compound & space group & method & elastic constant (C66) [GPa] \\
\hline
VPtGa & Cmcm & ML-r2SCAN & 80.7 \\
PdRh4Ti3 & P4/mmm & ML-r2SCAN & 88.7 \\